Predictions of a model fitted to DFT for real and hypothetical materials:

At the ML-r2SCAN level, Rb2Ba2OTe2 in P-1 shows a r2SCAN-BTE orientationally averaged lattice thermal conductivity at 300 K in the isotopically pure limit of 0.73 W/(m K).